Machine-learning estimates, not calculations

Within ML-predicted r²SCAN+rVV10, hexagonal Sr (0001) covered by cubic ZrW2 (110) is found to have an ideal work of separation (W_sep) of 2.26 J m-2.